# Machine-learning estimates (not first-principles results)

* Sr2Mg(BSe3)2 (C2/m): ML-HSE n_max − n_min 0.338
* ZnGaInTe3Se (P21/c): ML-r2SCAN+rVV10 and r2SCAN highest polar LO phonon frequency 248 cm-1
* Fm-3m Ir(110) on R-3m Bi2Se3(0001): ML-r2SCAN+rVV10 shortest nearest-neighbor distance across the interface 2.45 angstrom
* Zr-doped Al2O3 glass (6 cation % Zr): ML-r2SCAN+rVV10 (remark: a learned potential made the glass) mean cation coordination number 4.72
* CsCuThSe3 (Cmcm): ML-r2SCAN+rVV10 κ_ph,min 0.371 W m⁻¹ K⁻¹
* Ca2InNpBr8 (P2/m): ML-r2SCAN+rVV10 shifted to the HSE06 gap ideal solar conversion efficiency of a 0.5 micron thick PV cell without phonon-assisted absorption 1.1 %
* tetragonal Ga3MnCa (#119): ML-r²SCAN interband contribution to ε_2 at 1.5 eV 21.7
* hexagonal lithium iodide (#186): ML-r2SCAN shifted to the HSE06 gap real refractive index (589 nm) 1.84